ML estimates for possibly hypothetical materials.

Within ML-r2SCAN with hybrid band edges, the 1L WSe$_2$–amorphous Ti$_x$Si$_{1-x}$O$_2$ (x = 0.9) interface (remark: a learned potential made the glass; this method failed a lab check) is found to have an electron barrier of -0.3 eV.
the GaN–amorphous Ca$_{0.7}$Tb$_{0.3}$O$_{1.15}$ interface was studied in ML-r2SCAN with hybrid band edges (remark: a learned potential made the glass; this method failed a lab check; 4f levels left out), where its electron barrier equals 1.1 eV.
Within ML-r2SCAN with hybrid band edges, the 1L WS$_2$–amorphous HfMgO$_3$ interface (remark: a learned potential made the glass; this method failed a lab check) is found to have an electron barrier of 2.6 eV.
Within ML-r2SCAN with hybrid band edges, the GaN–amorphous Zn$_{0.7}$Y$_{0.3}$O$_{1.15}$ interface (remark: a learned potential made the glass; this method failed a lab check) is found to have an electron barrier of -0.1 eV.
Within ML-r2SCAN with hybrid band edges, the 1L WSe$_2$–amorphous SmTaO$_4$ interface (remark: a learned potential made the glass; this method failed a lab check; 4f levels left out) is found to have an electron barrier of 1.5 eV.
Within ML-r2SCAN with hybrid band edges, the GaN–amorphous Hf$_x$Si$_{1-x}$O$_2$ (x = 0.7) interface (remark: a learned potential made the glass; this method failed a lab check) is found to have an electron barrier of 2.5 eV.
Within ML-r2SCAN with hybrid band edges, the Ge–amorphous Y$_{0.6}$B$_{0.4}$O$_{1.29}$N$_{0.14}$ interface (remark: a learned potential made the glass; this method failed a lab check) is found to have an electron barrier of 3.0 eV.
amorphous Al0.9Mg0.1O0.88N0.38 on InSb was studied in ML-r2SCAN with hybrid band edges (remark: a learned potential made the glass; this method failed a lab check), where its electron barrier equals 2.9 eV.